V6MnRh in Amm2 was studied in ML-DFT-r2SCAN, where its hydrostatic bulk modulus equals 167 GPa.
La28Zr9Ag3 in Immm was studied in ML-DFT-r2SCAN, where its hydrostatic bulk modulus equals 33 GPa.
Within ML-DFT-r2SCAN, SmPtSi3 in I4mm is found to have a hydrostatic bulk modulus of 129 GPa.
Within ML-DFT-r2SCAN, Zn10Cu2Si2Rh9 in I4/mmm is found to have a hydrostatic bulk modulus of 186 GPa.
Within ML-DFT-r2SCAN, Mg8In2CuPt2 in P-1 is found to have a hydrostatic bulk modulus of 59 GPa.
MoRu4Ir2Pt2 in C2/m was studied in ML-DFT-r2SCAN, where its hydrostatic bulk modulus equals 323 GPa.
Within ML-DFT-r2SCAN, Sc11Si10 in I4/mmm is found to have a hydrostatic bulk modulus of 99 GPa.
Within ML-r2SCAN+rVV10, ZrSe4 in R-3 is found to have a hydrostatic bulk modulus of 24 GPa.
Pb2HgUO6 in P21/c was studied in ML-DFT-r2SCAN, where its hydrostatic bulk modulus equals 48 GPa.
Within ML-DFT-r2SCAN, Ca2GaTaO6 in P21/c is found to have a hydrostatic bulk modulus of 184 GPa.
Within ML-DFT-r2SCAN, Y2Ni2Te in P-6m2 is found to have a hydrostatic bulk modulus of 80 GPa.
Within ML-r2SCAN+U, CsMoP2O7 in P21/c is found to have a hydrostatic bulk modulus of 59 GPa.
Zr2PdGe4 in I-4 was studied in ML-DFT-r2SCAN, where its hydrostatic bulk modulus equals 122 GPa.
Within ML-DFT-r2SCAN, SrGa3Ge in I4mm is found to have a hydrostatic bulk modulus of 57 GPa.
SrPdPtMn2 in P21/m was studied in ML-r2SCAN+rVV10, where its hydrostatic bulk modulus equals 80 GPa.
Within ML-DFT-r2SCAN, MgHfZr in P4/nmm is found to have a hydrostatic bulk modulus of 68 GPa.